Estimates, from a fitted model

For each compound: ML-estimated band gap [eV]; ML-estimated heat of formation [eV/atom]; ML-estimated Debye temperature θ_D [K]; ML-estimated atomic volume Ω [Å³ per atom]
Ba4Ge3S9Br2 2.9, -1.55, 212, 29
RbEuS2O8 [P-1] 2.8, -2.25, 308, 13.8
BeZn3Te3.8Se0.2 2.6, -0.57, 247, 26
SrCoSi3SO7 3.5, -2.75, 445, 14.5
La1.96Pt0.04Mn2Se2O3 1.4, -2.50, 275, 17.9
Li0.95Zn0.04Ge1.96Ga0.05N3 3.8, -0.50, 632, 11.3
CsRb(PSb4)2 0.8, -0.20, 143, 36
V0.9Zr0.1S2 [P42/mnm] 0.49, -1.02, 340, 17.9
CsLuI4O12 4.2, -1.03, 203, 17.0
CaMg(PS4)F 3.5, -1.70, 343, 20
AlGeS3 2.9, -0.88, 287, 20
La3AgGeSe7 2.0, -1.58, 226, 26
BaTi0.96Zr0.04O3 3.2, -3.46, 415, 12.9
VCl2O2F4 2.6, -1.61, 203, 16.3
BiSbTe4Zn [R-3m] 0.38, -0.27, 165, 31
Li12Ag2Pb3I20 2.7, -1.04, 135, 32
La6CrAg3P2O18 2.4, -2.88, 344, 14.1
Nd8Sb2S15 [I41cd] 2.1, -1.94, 275, 24
SbSe0.95S0.05I 1.6, -0.27, 137, 31
Cu0.8Co0.2GaTe2 1.1, -0.34, 229, 27
In0.48Sn0.52Te 0.42, -0.33, 174, 31
YbAg2W2ClO8 3.2, -2.10, 264, 14.5
NiGa2Br8 [P21/c] 2.9, -0.91, 140, 30
Hg3Bi2(TeI4)2 1.8, -0.36, 105, 39
Ca2Ru2S7 1.0, -1.06, 329, 18.9
RbSb3O5 3.1, -1.60, 218, 19.2
KLaC2O6 6.3, -2.42, 378, 13.4
ZrS1.1Se0.9 1.4, -1.65, 243, 24
YVI5O16 3.2, -1.00, 262, 15.1
O3Sb1.51Zn0.49 3.2, -1.54, 264, 15.4
Ca3Al2O5Cl2 6.2, -3.28, 509, 14.4
Eu2Sn2S5 1.3, -1.38, 229, 24